Surrogate-model predictions

Calculations on Fe on Y's site next to interstitial Be in cubic Y2O3 [Ia-3] with ML-predicted HSE (remark: shallow levels aren't counted) yield a trap level Et − Ev (-1/-2) of 5.38 eV. Calculations on chromium in an interstitial position neighboring molybdenum on the zirconium site in zircon (ZrSiO4) with surrogate HSE yield a binding energy of the complex (Mo_Zr⁺¹ + Cr_i⁺¹ → (Mo_Zr–Cr_i)⁺², positive means attraction) of 0.52 eV. With ML-HSE, we obtain for a zirconium interstitial neighboring hydrogen in an interstitial position in monoclinic ZrHfO4 [Pc] (an ordered alloy) a binding energy of the complex (H_i⁻¹ + Zr_i⁻² → (H_i–Zr_i)⁻³, positive means attraction) of 0.49 eV. Calculations on Y on Si's site next to interstitial H in diamond cubic Si [Fd-3m] with ML-predicted HSE yield a binding energy of the complex (neutral pair from neutral constituents, positive means attraction) of 1.87 eV. With ML-estimated HSE, we obtain for Ca on Zr's site next to Sn on Zr's site in monoclinic ZrO2 [P21/c] a binding energy of the complex (Ca_Zr⁰ + Sn_Zr⁰ → (Ca_Zr–Sn_Zr)⁰, positive means attraction) of 0.41 eV. Calculations on a selenium vacancy defect neighboring lanthanum on the zinc site in ZnSe with estimated HSE yield a binding energy of the complex (neutral pair from neutral constituents, positive means attraction) of 0.78 eV. With ML-HSE, we obtain for chromium in an interstitial position neighboring rhenium on the lanthanum site in hexagonal La2O3 (remark: shallow levels aren't counted) a trap level Et − Ev (-1/-2) of 4.56 eV. With ML-estimated HSE, we obtain for hydrogen in an interstitial position neighboring a substitutional bismuth atom in cubic C [Fd-3m] (remark: shallow levels aren't counted) a trap level Et − Ev (-1/-2) of 5.15 eV. With ML-HSE, we obtain for nitrogen on the sulfur site neighboring magnesium on the zinc site in zinc-blende ZnS a binding energy of the complex (Fermi energy at the valence band edge, positive means attraction) of 0.4 eV. With ML-HSE, we obtain for Sr on Si's site next to interstitial H in 4H-SiC [P63mc] a binding energy of the complex (Sr_Si⁻² + H_i⁺¹ → (Sr_Si–H_i)⁻¹, positive means attraction) of 2.59 eV. Calculations on fluorine on the oxygen site neighboring beryllium on the hafnium site in orthorhombic HfO2 [Pca21] with surrogate HSE (remark: shallow levels aren't counted) yield a trap depth Ec − Et (-1/-3) of 0.31 eV. Calculations on N migration by the interstitial mechanism in BeO [P63mc] (wurtzite, charge +3) with ML-HSE yield a migration barrier of 2.33 eV. Calculations on Mo_i diffusion in cubic In2O3 [Ia-3] (bixbyite, charge state +2) with surrogate r²SCAN yield a migration barrier of 1.65 eV. Calculations on C migration by the vacancy mechanism in Sc2O3 [Ia-3] (bixbyite, on O's site, paired with a vacancy of O, charge -2) with estimated HSE yield a migration barrier of 3.03 eV. Calculations on tantalum on the aluminum site neighboring gallium on the aluminum site in AlN with ML-predicted HSE yield a binding energy of the complex (Ga_Al⁰ + Ta_Al⁻² → (Ga_Al–Ta_Al)⁻², positive means attraction) of 0.19 eV. Calculations on antimony on the zinc site neighboring aluminum on the zinc site in ZnO with estimated HSE (remark: shallow levels aren't counted) yield a trap level Et − Ev (+4/+3) of 1.13 eV.